Formula, Theory, Remark, Work of separation W_sep [J/m^2]
double-layer (IO)₂SO₄, ML-r2SCAN+rVV10, this method failed a lab check, 0.27
double-layer Ga₂SeTe, ML-r2SCAN+rVV10, this method failed a lab check, 0.24
double-layer SnPO₃F, ML-r2SCAN+rVV10, this method failed a lab check, 0.31
bilayer Sb2AsS2, ML-r2SCAN+rVV10, this method failed a lab check, 0.39
double-layer WAg₂S₄, ML-r2SCAN+rVV10, this method failed a lab check, 0.24
double-layer NbWS₄, ML-r2SCAN+rVV10, this method failed a lab check, 0.38
double-layer CuTa₂S₄, ML-r2SCAN+rVV10, this method failed a lab check, 0.40
double-layer CrGeTe₃, ML-r2SCAN+rVV10, this method failed a lab check, 0.29
double-layer RbF(H₂O)₂, ML-r2SCAN+rVV10, this method failed a lab check, 0.55
bilayer ThNCl, ML-r2SCAN+rVV10, this method failed a lab check, 0.42
double-layer LuOBr, ML-r2SCAN+rVV10, this method failed a lab check, 0.27
bilayer LiBiO2, ML-r2SCAN+rVV10, this method failed a lab check, 0.35
double-layer ThSiI, ML-r2SCAN+rVV10, this method failed a lab check, 0.26
double-layer MnBr₂, ML-r2SCAN+rVV10, this method failed a lab check, 0.20
double-layer TaIrCl₄, ML-r2SCAN+rVV10, this method failed a lab check, 0.23
double-layer VAsSe₃, ML-r2SCAN+rVV10, this method failed a lab check, 0.31
double-layer LuSCl, ML-r2SCAN+rVV10, this method failed a lab check, 0.22
double-layer LaGeBr, ML-r2SCAN+rVV10, this method failed a lab check, 0.25
double-layer LaGeI, ML-r2SCAN+rVV10, this method failed a lab check, 0.23
double-layer NiS, ML-r2SCAN+rVV10, this method failed a lab check, 0.45
bilayer SiTa2Te4, ML-r2SCAN+rVV10, this method failed a lab check, 0.34
double-layer CdBr₂O₆, ML-r2SCAN+rVV10, this method failed a lab check, 0.56
double-layer VPS₃, ML-r2SCAN+rVV10, this method failed a lab check, 0.26
double-layer NbNiTe₅, ML-r2SCAN+rVV10, this method failed a lab check, 0.35
bilayer TaNiTe5, ML-r2SCAN+rVV10, this method failed a lab check, 0.35
double-layer AlGeTe, ML-r2SCAN+rVV10, this method failed a lab check, 0.24
double-layer ReSeS, ML-r2SCAN+rVV10, this method failed a lab check, 0.33
double-layer FeNi₂Te₂, ML-r2SCAN+rVV10, this method failed a lab check, 0.39
double-layer Ca₃Cu₂O₄Br₂, ML-r2SCAN+rVV10, this method failed a lab check, 0.30
double-layer MnPS₃, ML-r2SCAN+rVV10, this method failed a lab check, 0.25
double-layer Cu₃Te₂O₆Br₂, ML-r2SCAN+rVV10, this method failed a lab check, 0.27
double-layer CdSi₂S₂O₆F₆, ML-r2SCAN+rVV10, this method failed a lab check, 0.23